# Neural-network predictions for possibly hypothetical materials (not simulated directly)

ML-r2SCAN+U run on ScUO₄ (R3̄m, no. 166) finished: splitting between the top valence band and the next same-spin band = 1.704 eV
ML-r2SCAN+U+rVV10 run on Cs₄MnCl₆ (P4/mnc, no. 128) finished: splitting between the top valence band and the next same-spin band = 0.001 eV
ML-r2SCAN+U run on CaNi₂(TaO₄)₂ (C2/c, no. 15) finished: splitting between the top valence band and the next same-spin band = 0.005 eV
ML-r2SCAN+U run on Sr₂UAg₄Mo₃O₁₆ (P3̄m1, no. 164) finished: splitting between the top valence band and the next same-spin band = 0.005 eV